Estimated by a model fitted to DFT

HfZrO4 (space group Pc), Ca on Hf's site next to interstitial O, an ordered alloy by ML-estimated HSE06 (remark: shallow levels aren't counted) => transition level below conduction band (+2/0) 4.71 eV
diamond-cubic Ge (space group Fd-3m), Si on Ge's site next to interstitial Mn by estimated HSE06 (remark: shallow levels aren't counted) => transition level below conduction band (+1/0) 0.15 eV
Si2N2O (space group Cmc21), O on N's site next to interstitial Be by estimated HSE06 (remark: shallow levels aren't counted) => transition level below conduction band (+3/+1) 4.9 eV
monoclinic ZrO2, (Fe_Zr + Hf_Zr) complex by ML-HSE06 (remark: shallow levels aren't counted) => transition level below conduction band (0/-1) 3.95 eV
B1 MgO, (Ga_Mg + S_O) complex by surrogate HSE06 (remark: shallow levels aren't counted) => transition level below conduction band (+3/+1) 6.5 eV
alpha-quartz SiO2 (space group P3221, No. 154), (Br_O + Cu_Si) complex by ML-estimated HSE06 (remark: shallow levels aren't counted) => transition level below conduction band (+1/0) 6.91 eV
monoclinic HfO2 (space group P21/c, No. 14), (Al_Hf + Mn_Hf) complex by surrogate HSE06 (remark: shallow levels aren't counted) => transition level below conduction band (-3/-4) 0.51 eV
cubic Y2O3 (space group Ia-3), K on Y's site next to interstitial C by surrogate HSE06 (remark: shallow levels aren't counted) => transition level below conduction band (0/-1) 2.41 eV
wurtzite GaN (space group P63mc), Hf on Ga's site next to Sn on Ga's site by ML-estimated HSE06 (remark: shallow levels aren't counted) => transition level below conduction band (+1/0) 0.03 eV
α-Al2O3 (space group R-3c), Sn on Al's site next to interstitial N by ML-HSE06 (remark: shallow levels aren't counted) => transition level below conduction band (0/-2) 1.88 eV
β-Si3N4 (space group P63/m, No. 176), (As_Si + Ta_Si) complex by ML-estimated HSE06 (remark: shallow levels aren't counted) => transition level below conduction band (-1/-2) 1.23 eV
B3 AlAs, (Cl_As + Ge_Al) complex by estimated HSE06 (remark: shallow levels aren't counted) => transition level below conduction band (0/-1) 0.11 eV